Estimated by a model fitted to DFT

ML-predicted HSE06 gives an interstitial Cr atom adjacent to Hf substituting for Be in wurtzite beryllia [#186] a pair binding energy (positive = bound) for Hf_Be[0] + Cr_i[0] -> (Hf_Be–Cr_i)[0] of 2.28 eV.
ML-predicted HSE06 gives Na substituting for Hf adjacent to As substituting for O in ferroelectric orthorhombic hafnium dioxide a pair binding energy (positive = bound) for As_O[5+] + Na_Hf[1−] -> (As_O–Na_Hf)[4+] of 4.67 eV.
estimated HSE06 gives S on C's site next to interstitial Cl in C [Fd-3m] a pair binding energy (positive = bound) for Fermi energy at mid-gap of 1.71 eV.
surrogate HSE06 gives a N vacancy adjacent to Y substituting for Ga in alpha-gallium(III) nitride a pair binding energy (positive = bound) for Y_Ga[0] + V_N[0] -> (Y_Ga–V_N)[0] of 0.85 eV.
ML-estimated HSE06 gives Cu substituting for Cd adjacent to Ag substituting for Cd in zinc-blende cadmium telluride [#216] a pair binding energy (positive = bound) for Ag_Cd[1−] + Cu_Cd[1−] -> (Ag_Cd–Cu_Cd)[2−] of -0.27 eV.
estimated HSE06 predicts that an interstitial Cr atom adjacent to Y substituting for In in bixbyite indium sesquioxide [#206] has a pair binding energy (positive = bound) for Fermi energy at mid-gap of 0.11 eV.
ML-predicted HSE06 predicts that W substituting for Ga adjacent to B substituting for Ga in zinc-blende gallium antimonide has a pair binding energy (positive = bound) for Fermi energy at the valence band edge of 0.03 eV.
estimated HSE06 gives interstitial Cr next to interstitial H in zinc-blende SiGe [F-43m] (an ordered alloy) a pair binding energy (positive = bound) for Cr_i[1+] + H_i[1−] -> (Cr_i–H_i)[0] of 1.11 eV.
ML-estimated HSE06 predicts that Se substituting for O adjacent to Ga substituting for O in cubic scandium(III) oxide has a pair binding energy (positive = bound) for Ga_O[1+] + Se_O[0] -> (Ga_O–Se_O)[1+] of 1.25 eV.
estimated HSE06 predicts that an O vacancy adjacent to As substituting for Ga in β-gallia [#12] has a pair binding energy (positive = bound) for Fermi level at the host's own trapped hole's level of -1.24 eV.
estimated HSE06 predicts that B on N's site next to Sc on B's site in h-BN [P63/mmc] has a pair binding energy (positive = bound) for neutral pair from neutral constituents of 0.59 eV.
estimated HSE06 predicts that Cd substituting for Si adjacent to Cd substituting for Si in beta-silicon nitride [#176] has a pair binding energy (positive = bound) for Fermi energy at the conduction band edge of -2.04 eV.